Properties predicted by machine learning (not simulated directly)

[an ML model of a dielectric-dependent hybrid with spin–orbit coupling] KSb0.5Nb0.5O3/LaSc0.75Al0.25O3 heterojunction, (001) orientation, at the in-plane lattice constant of Ba0.5Pb0.5SnO3 (remark: this method failed a lab check): electron barrier from the first layer into the second = 2.2 eV
[ML-r2SCAN+rVV10 with HSE06 band edges] P4/nmm Ba2OTe(001) on P63/mmc MoSe2(0001): valence offset (film less substrate) = 0.5 eV
[ML-HSE06 hybrid DFT] AgHfO(AsO4) [C2/c], N on O's site (remark: further charges may be stable): transition level above valence band (+1/0) = 0.6 eV
[ML-r2SCAN meta-GGA] (100) CaSrH4 surface [No. 63], from the bulk band edges: ionization potential = 4.3 eV
[ML-r2SCAN meta-GGA] Hf2O3RhSi4 [P-4m2]: plasma frequency = 4.0 eV
[ML-r2SCAN with HSE06's shift] amorphous 50.4La2O3–49.6ZrO2 (mol%) (remark: a learned potential made the glass; this method failed a lab check): estimated Tauc gap = 5.1 eV
[ML-r2SCAN meta-GGA] a-W0.57Lu0.43O1.129N0.817 (remark: a learned potential made the glass): static dielectric constant = 17
[ML-r2SCAN+rVV10] GaRhF6 [C2/m] (remark: without LO-TO splitting): highest zone-center phonon = 650 cm-1